# Machine-learning estimates for real and hypothetical materials (not simulated directly)

When TaVO5 (Cc) is calculated with ML-r²SCAN, the static dielectric constant ε0 is 28.1.

When CdCaF4 (I41/amd, No. 141) is calculated with ML-r²SCAN, the static dielectric constant ε0 is 8.3.

We ran ML-r²SCAN+rVV10 on calcium phosphide (I-42d, No. 122) and found that its static dielectric constant ε0 is 16.5.

We ran ML-HSE on NbSc2LiO6 (P21/c, No. 14) and found that its static dielectric constant ε0 is 32.4.

We ran ML-r²SCAN on copper zinc germanium selenide (Pmn21, No. 31) and found that its static dielectric constant ε0 is 12.6.

When AuPbZn3BaF14 (I-4, No. 82) is calculated with ML-r²SCAN, the static dielectric constant ε0 is 13.5.

When W4Ta2Er4TlRbO24 (P-1, No. 2) is calculated with ML-PBE0, the static dielectric constant ε0 is 12.4.

When Ni4Ga2YAcO10 (Pbam, No. 55) is calculated with ML-r²SCAN+U and HSE06, the static dielectric constant ε0 is 15.8.

When C12H8MnN2Se3Sn (P-1, No. 2) is calculated with ML-r²SCAN, the static dielectric constant ε0 is 5.26.

We ran ML-r²SCAN+U+rVV10 and HSE06 on potassium hexachlorotungstate(IV) (Fm-3m, No. 225) and found that its static dielectric constant ε0 is 6.26.

When BiNdBa2O6 (I-4, No. 82) is calculated with ML-r²SCAN, the static dielectric constant ε0 is 24.1.

We ran ML-r²SCAN+U+rVV10 and PBEsol+U on Co7Si6O12Cl14 (P3) and found that its static dielectric constant ε0 is 5.65.